monoclinic Na2CN2 (space group C2/m, #12) | ML-r2SCAN | hole mass: 2.70 m_e
monoclinic KScTeS (space group C2/m, #12) | ML-r2SCAN+rVV10 | hole mass: 0.48 m_e